Estimates for ideal, clean interfaces

Task: estimate the ML-predicted r²SCAN+rVV10 result for Pm-3m PrB6(111) on I41/amd Mo2N(001).
Answer: work of separation 2.38 J/m²

Task: estimate the ML-predicted r²SCAN+rVV10 result for a film of CuRhO<sub>2</sub> (01-12) on cubic GeTe (111).
Answer: work of separation 1.11 J/m²

Task: estimate the ML-predicted r²SCAN+rVV10 result for Zr (0001) bonded to ZrSi (111) (FeB type) (remark: this method has passed no lab check, and failed one on pairs that react).
Answer: work of separation 3.4 J/m²

Task: estimate the ML-predicted r²SCAN+rVV10 result for a film of Mo<sub>2</sub>C (010) on Ti<sub>2</sub>O (10-10).
Answer: work of separation 5.27 J/m²

Q: What does ML-predicted r²SCAN+rVV10 give for a film of BAs (111)A on WSe<sub>2</sub> (0001)?
A: The work of separation is 0.36 J/m².

Q: What does ML-predicted r²SCAN+rVV10 give for P6/mmm AlB2(0001) on I4/mcm V5Si3(101)?
A: The work of separation is 3.92 J/m².

Task: estimate the ML-predicted r²SCAN+rVV10 result for a film of YH<sub>2</sub> (111) on Cu<sub>3</sub>Au (100).
Answer: work of separation 2.08 J/m²

Q: What does ML-predicted r²SCAN+rVV10 give for a film of NbO (100) on BaNbO<sub>3</sub> (100)?
A: The work of separation is 4.43 J/m².

Task: estimate the ML-predicted r²SCAN+rVV10 result for P-3m1 TiTe2(0001) on C2/m Ni3Sn4(100).
Answer: work of separation 1.18 J/m²

Q: What does ML-predicted r²SCAN+rVV10 give for a film of AgCu<sub>2</sub>PS<sub>4</sub> (010) on BiCuS<sub>2</sub> (001)?
A: The work of separation is 0.74 J/m².

Task: estimate the ML-predicted r²SCAN+rVV10 result for a film of Ti<sub>2</sub>AlC (0001) on Rb<sub>2</sub>O (110) (remark: this method failed a lab check: work of separation).
Answer: work of separation 2.01 J/m²

Q: What does ML-predicted r²SCAN+rVV10 give for a film of Bi<sub>4</sub>Ge<sub>3</sub>O<sub>12</sub> (110) on RbI (110)?
A: The work of separation is 0.62 J/m².

Q: What does ML-predicted r²SCAN+rVV10 give for a film of TaN (10-10) (P-6m2) on Rb<sub>2</sub>PtS<sub>2</sub> (011) (remark: this method failed a lab check: work of separation)?
A: The work of separation is 0.55 J/m².

Q: What does ML-predicted r²SCAN+rVV10 give for Cmcm LaRh(111) on Fm-3m Au(100)?
A: The work of separation is 2.64 J/m².

Q: What does ML-predicted r²SCAN+rVV10 give for a film of Ir<sub>2</sub>Si (001) on NiB (110)?
A: The work of separation is 3.92 J/m².

Task: estimate the ML-predicted r²SCAN+rVV10 result for a film of ScAl<sub>3</sub> (100) on HgI<sub>2</sub> (001) (remark: this method failed a lab check: work of separation).
Answer: work of separation 0.87 J/m²

Q: What does ML-predicted r²SCAN+rVV10 give for a film of Co<sub>2</sub>Al<sub>9</sub> (001) on Lu (0001)?
A: The work of separation is 3.21 J/m².

Task: estimate the ML-predicted r²SCAN+rVV10 result for Cmcm BaPd(010) on F-43m ErAuSn(110) (remark: this method failed a lab check: work of separation).
Answer: work of separation 1.51 J/m²

Task: estimate the ML-predicted r²SCAN+rVV10 result for a film of Os (10-10) on In<sub>6</sub>S<sub>7</sub> (001) (remark: this method failed a lab check: work of separation).
Answer: work of separation 2.11 J/m²

Task: estimate the ML-predicted r²SCAN+rVV10 result for Ca (111) bonded to InTaO<sub>4</sub> (−111) (wolframite type) (remark: this method failed a lab check: a work of adhesion's change between two substrates).
Answer: work of separation 3.03 J/m²

Task: estimate the ML-predicted r²SCAN+rVV10 result for a film of ThN (100) on Mo<sub>2</sub>N (001).
Answer: work of separation 2.4 J/m²

Task: estimate the ML-predicted r²SCAN+rVV10 result for a film of Zr<sub>2</sub>Si (001) on Li (110).
Answer: work of separation 1.95 J/m²

Q: What does ML-predicted r²SCAN+rVV10 give for Fm-3m Pt(100) on I4/mcm RbN3(001) (remark: this method failed a lab check: work of separation)?
A: The work of separation is 1.12 J/m².

Task: estimate the ML-predicted r²SCAN+rVV10 result for a film of RuB<sub>2</sub> (001) on InBr (010) (remark: this method failed a lab check: work of separation).
Answer: work of separation 1.52 J/m²